Estimated by a model fitted to DFT

Formula  Space group  System  Method  Association energy for P_Si• + vanadium_i× ⇌ (P_Si–vanadium_i)• (positive means attraction) [eV]
HfSiO4  I41/amd  P on Si's site next to interstitial vanadium (V, which isn't a vacancy)  ML-estimated DFT-HSE06  0.59